These calculated values have been blurred a little, so none is exact

When a C_Si-C_Si pair in β-SiC is calculated with approximate DFT-HSE06, the double donor level (+1/+2) below Ec is 2.16 eV.

When diffusion of interstitial hafnium in rhombohedral YOF (space group R-3m, no. 166) (q=+2, unpaired electrons: 2) is calculated with approximate DFT-HSE06 (remark: If the spin changes on the way, to 0 unpaired electrons, the barrier in r2SCAN could be as low as 3.91 eV), the (0 0 1) in-plane migration barrier is 4.32 eV.

We ran approximate DFT-HSE06 on an O_As-H_i pair in AlAs and found that its transition level (0/+2) above Ev is 0.07 eV.

We ran approximate DFT-HSE06 on a Si_B-H_i pair in c-BN and found that its association energy for neutral defects (energy cost of separating the pair) is 3.76 eV.

We ran approximate DFT-HSE06 on a N_O-Sn_Hf pair in monoclinic HfO2 (space group P21/c, no. 14) and found that its association energy for neutral defects (energy cost of separating the pair) is 0.18 eV.

When C on O's site next to a vacancy of O in monoclinic ZrO2 (space group P21/c) is calculated with approximate DFT-HSE06, the association energy for C_O^{-2} + V_O^{+1} → (C_O–V_O)^{-1} (energy cost of separating the pair) is 0.57 eV.

We ran approximate DFT-HSE06 on a Ga_Al-Hf_Al pair in AlN and found that its association energy for Ga_Al^{0} + Hf_Al^{0} → (Ga_Al–Hf_Al)^{0} (energy cost of separating the pair) is -0.04 eV.

We ran approximate DFT-HSE06 on O on P's site next to O on P's site in zinc-blende InP (space group F-43m) and found that its transition level (0/+2) above Ev is 0.78 eV.

When interstitial H next to interstitial O in α-Al2O3 (space group R-3c) is calculated with approximate DFT-HSE06, the association energy for H_i^{+1} + O_i^{-2} → (H_i–O_i)^{-1} (energy cost of separating the pair) is 2.25 eV.

We ran approximate DFT-HSE06 on C on N's site next to interstitial H in Si2N2O (space group Cmc21) and found that its association energy for C_N^{-1} + H_i^{+1} → (C_N–H_i)^{0} (energy cost of separating the pair) is 2.55 eV.

We ran approximate DFT-HSE06 on Hf migration by the interstitial mechanism in ZrSiO4 (space group I41/amd) (zircon-type, charge +4) and found that its migration barrier Em in the [0 0 1] direction is 1.26 eV.

We ran approximate DFT-HSE06 on B migration by the interstitial mechanism in ZnS (space group F-43m) (zinc-blende, charge -1) and found that its Em (3D) is 0.83 eV.

When a V_Sb-H_i pair in GaSb is calculated with approximate DFT-HSE06 (remark: v_Sb–H_i(-1) can rearrange into a lower defect; v_Sb–H_i can rearrange into a lower defect; v_Sb can rearrange into a lower defect; the host may rearrange around H_i(-1)), the association energy for V_Sb^{0} + H_i^{-1} → (V_Sb–H_i)^{-1} (energy cost of separating the pair) is 1.8 eV.

We ran approximate DFT-r2SCAN on diffusion of interstitial molybdenum in GaAs (q=0) (remark: If the spin changes on the way, to 4 unpaired electrons, the barrier in r2SCAN could be as low as 1.26 eV; If the spin changes on the way, to 4 unpaired electrons, the barrier in HSE06 could be as low as 1.27 eV; If the spin changes on the way, to 2 unpaired electrons, the barrier in r2SCAN in the smaller cell could be as low as 1.69 eV) and found that its Em (3D) is 1.95 eV.

When Li migration by the interstitial mechanism in WS2 (space group P63/mmc) (bulk 2H, charge +1) is calculated with approximate DFT-r2SCAN, the (0 0 1) in-plane migration barrier is 0.49 eV.

When vacancy-mediated titanium diffusion on the lanthanum sublattice in hexagonal La2O3 (space group P-3m1, no. 164) (q=-2) is calculated with approximate DFT-r2SCAN, the (0 0 1) in-plane migration barrier is 2.11 eV.

When a C_O-Hf_Si pair in α-quartz SiO2 is calculated with approximate DFT-HSE06 (remark: C_O–Hf_Si(-1) has rearranged away from the named sites), the association energy for C_O^{-1} + Hf_Si^{0} → (C_O–Hf_Si)^{-1} (energy cost of separating the pair) is 1.02 eV.

When a S_O-V_O pair in beta-Ga2O3 is calculated with approximate DFT-HSE06, the association energy for Fermi level in the middle of the gap (energy cost of separating the pair) is 0.36 eV.

We ran approximate DFT-HSE06 on a Ga_Sn-N_O pair in romarchite (SnO) and found that its association energy for Ga_Sn^{+1} + N_O^{-1} → (Ga_Sn–N_O)^{0} (energy cost of separating the pair) is 0.9 eV.

We ran approximate DFT-HSE06 on a F_O-Ti_Mg pair in MgO (remark: at or just beyond a band edge in HSE06) and found that its acceptor level (−1/0) above Ev is 6.75 eV.

When the V_Si defect in Si is calculated with approximate DFT-HSE06, the acceptor level (−1/0) above Ev is 0.79 eV.

We ran approximate DFT-r2SCAN on diffusion of interstitial gold in bixbyite In2O3 (space group Ia-3, no. 206) (q=+3) and found that its Em (3D) is 0.77 eV.

When diffusion of interstitial germanium in cuprite Cu2O (space group Pn-3m, no. 224) (q=+2) is calculated with approximate DFT-r2SCAN, the Em (3D) is 0.3 eV.

We ran approximate DFT-HSE06 on a N_O-Y_Zr pair in HfZrO4 (space group Pc, no. 7) (long-range-ordered alloy) and found that its triple donor level (+2/+3) above Ev is 1.91 eV.

When diffusion of interstitial hydrogen in zinc-blende BAs (space group F-43m, no. 216) (q=-1) is calculated with approximate DFT-r2SCAN, the Em (3D) is 1.24 eV.

We ran approximate DFT-HSE06 on a B_Si-O_i pair in β-Si3N4 (remark: B_Si–O_i can rearrange into a lower defect) and found that its association energy for B_Si^{-1} + O_i^{0} → (B_Si–O_i)^{-1} (energy cost of separating the pair) is 1.05 eV.

We ran approximate DFT-r2SCAN on vacancy-mediated zinc diffusion on the beryllium sublattice in wurtzite BeO (space group P63mc, no. 186) (q=-2) and found that its (0 0 1) in-plane migration barrier is 2.61 eV.

When diffusion of interstitial aluminum in tetragonal SrTiO3 (space group I4/mcm, no. 140) (q=+3) is calculated with approximate DFT-r2SCAN, the Em (3D) is 0.74 eV.

We ran approximate DFT-HSE06 on a Ge_C-V_C pair in diamond (C) and found that its association energy for Ge_C^{0} + V_C^{-2} → (Ge_C–V_C)^{-2} (energy cost of separating the pair) is 8.22 eV.

We ran approximate DFT-HSE06 on diffusion of interstitial nickel in ZnTe (q=0) and found that its Em (3D) is 0.33 eV.

We ran approximate DFT-HSE06 on an As_N-Cd_Ga pair in GaN (remark: As_N–Cd_Ga can rearrange into a lower defect) and found that its donor level (0/+1) above Ev is 0.54 eV.

We ran approximate DFT-r2SCAN on diffusion of interstitial nitrogen in rhombohedral LiTaO3 (space group R3c, no. 161) (q=-3) and found that its Em (3D) is 1.52 eV.